Values estimated by a neural network:

When amorphous Al-Si-Ti-O (cation ratio Al:Si:Ti = 68:21:11) is calculated with ML-r2SCAN+rVV10 (remark: a learned potential made the glass), the ρ is 3.1 g/cm^3.
We ran ML-DFT (r2SCAN) on the (011) ScTaC surface in #74 and found that its surface energy γ is 2.3 J m-2.
When Hf3Rh5 on 3C-SiC(001) is calculated with ML-DFT (r2SCAN), the interface energy E_int is 1.5 J m-2.
We ran ML-r2SCAN with HSE06's shift on amorphous Al-Bi-W-O (cation ratio Al:Bi:W = 58:22:20) (remark: a learned potential made the glass; this method failed a lab check) and found that its predicted Tauc band gap is 4.1 eV.